Machine-learning estimates, not calculations

orthorhombic Cu2SnTe3 (010) grown on cubic Cs (100)
functional: ML-r²SCAN+rVV10
work of separation: 1.41 J/m²

P4/nmm TaMoN(001) on Fd-3m PrMg2(100)
functional: ML-r²SCAN+rVV10
work of separation: 1.99 J/m²

Os(0001) on MoSi-ended Mo3Si(001) (A15 structure)
functional: ML-r²SCAN+rVV10
remark: this method has passed no lab check, and failed one on pairs that react
work of separation: 4.93 J/m²

cubic InP (110) grown on tetragonal K2MgH4 (001)
functional: ML-r²SCAN+rVV10
work of separation: 0.43 J/m²

cubic Ta (110) grown on orthorhombic SrRuO3 (100)
functional: ML-r²SCAN+rVV10
work of separation: 3.57 J/m²

hexagonal ZrB2 (0001) grown on hexagonal BeO (0001)A
functional: ML-r²SCAN+rVV10
remark: this method failed a lab check: work of separation
work of separation: 3.13 J/m²

Cmcm ZrSi2(021) on P6/mmm NbAu2(11-20)
functional: ML-r²SCAN+rVV10
work of separation: 3.23 J/m²

orthorhombic Cr3C2 (100) grown on cubic YP (100)
functional: ML-r²SCAN+rVV10
work of separation: 2.64 J/m²